Values estimated by a neural network for real and hypothetical materials

Cl3Cs6F2H (C2/m) | ML-r2SCAN+rVV10 | mass per unit volume 3.8 g/cm^3